Machine-learning estimates, not calculations

| Crystal | Functional | Remark | W_sep [J m-2] |
|---|---|---|---|
| Fm-3m Au(100) on C2/m AlNbO4(110) | ML-r2SCAN+rVV10 | this method failed a lab check: work of separation | 0.73 |